zinc rhodium carbide (Zn₄Rh₂C) in Fd-3m / ML-r²SCAN, quasi-harmonic to first order / r²SCAN orientation-averaged coefficient of linear thermal expansion at 300 K: 11.8 10⁻⁶/K
NiSc₂SbO₆ in P6₃/m / ML-r²SCAN, quasi-harmonic to first order / r²SCAN orientation-averaged coefficient of linear thermal expansion at 300 K: 8.7 10⁻⁶/K
cesium bismuthide in P6₃/mmc / ML-r²SCAN+rVV10, quasi-harmonic to first order / r²SCAN orientation-averaged coefficient of linear thermal expansion at 300 K: 29.1 10⁻⁶/K
Al₂GeO in I-42d / ML-r²SCAN, quasi-harmonic to first order / r²SCAN orientation-averaged coefficient of linear thermal expansion at 300 K: 9.2 10⁻⁶/K
Co-Al compound CoAl₃ in Pnma / ML-r²SCAN, quasi-harmonic to first order / r²SCAN orientation-averaged coefficient of linear thermal expansion at 300 K: 10.3 10⁻⁶/K
LiAlSeS in P3₁ / ML-DFT-r2SCAN / orientation-averaged linear expansion coefficient α(300 K): 8.9 10⁻⁶/K
Sb2Ge3 in P4/mmm / ML-r²SCAN, quasi-harmonic to first order / r²SCAN orientation-averaged coefficient of linear thermal expansion at 300 K: 12.2 10⁻⁶/K
calcium scandium oxide (Ca₂Sc₂O₅) in R-3m / ML-DFT-r2SCAN / orientation-averaged linear expansion coefficient α(300 K): 9.7 10⁻⁶/K
MgTa3AuC2 in P-1 / ML-DFT-r2SCAN / orientation-averaged linear expansion coefficient α(300 K): 7.0 10⁻⁶/K
CaZr₃Ta₆Nb₂O₂₄ in P4₂/mnm / ML-r²SCAN+U / orientation-averaged linear expansion coefficient α(300 K): 4.2 10⁻⁶/K
CuP₂O₄ in P4₂/mbc / ML-DFT-r2SCAN / orientation-averaged linear expansion coefficient α(300 K): 20.5 10⁻⁶/K
scandium bismuth telluride (Sc₂BiTe) in P6₃/mmc / ML-r²SCAN, quasi-harmonic to first order / r²SCAN orientation-averaged coefficient of linear thermal expansion at 300 K: 12.6 10⁻⁶/K
NaAlGe in P4/nmm / ML-DFT-r2SCAN / orientation-averaged linear expansion coefficient α(300 K): 21.0 10⁻⁶/K
SrZr(PO₄)₂ in C2/m / ML-r²SCAN+rVV10, quasi-harmonic to first order / r²SCAN orientation-averaged coefficient of linear thermal expansion at 300 K: 9.3 10⁻⁶/K
Ba3Gd8Mo12O28 in P4/mmm / ML-DFT-r2SCAN / orientation-averaged linear expansion coefficient α(300 K): 7.6 10⁻⁶/K
yttrium lutetium tungsten oxide (YLuWO₆) in P4₂/mnm / ML-r²SCAN, quasi-harmonic to first order / r²SCAN orientation-averaged coefficient of linear thermal expansion at 300 K: 4.2 10⁻⁶/K